Neither calculated nor measured, every value below is a machine-learned model's estimate of what the named method would find. Some random noise has been added.

Result for the Pd(111)/ZnO(10-10) interface after the addition of 0.20 ML of S (remark: this method failed a lab check: a work of adhesion's change between two substrates), ML-r²SCAN+rVV10 level, work of separation after relaxation: 0.7 J/m^2.
Evaluating the binding energy (positive if they attract) (between neutral defects) for interstitial Al neighboring a P-on-O substitution in monoclinic hafnium zirconate (HfZrO$_4$) (Pc, #7, ordered alloy) with ML-HSE06 gives 2.5 eV.
Estimated total cluster binding energy for a vacancy decorated with three Bi and one Ge on adjacent substitutional sites in diamond cubic silicon (remark: all defects neutral) (ML-HSE06): 5.8 eV.
Turning to the Pt3Sn(111)/MgF2(101) interface after the addition of 11.8 atoms/nm² of Cl (remark: not checked against measurements), the ML-r2SCAN relaxed separation work (lower of the values for leaving the impurity on the film or on the substrate) amounts to about 0.1 J/m^2.
Using ML-HSE06, we find that the binding energy for neutral defects (energy cost of separating the pair) for interstitial N next to interstitial Na in h-BN (P63/mmc) is 3.7 eV.
